amorphous HfO2 with a largely disordered Nb3Al metal gate, interfacial oxygen 2 nm⁻² by ML-r²SCAN (remark: a learned potential made the glass) → unrelaxed work of separation 3.07 J/m²